Estimates for ideal, clean interfaces

MnPt(101) [P4/mmm]/RuB2(100) [Pmmn] interface by ML-estimated r2SCAN+rVV10 -> interface separation energy 3.62 J/m^2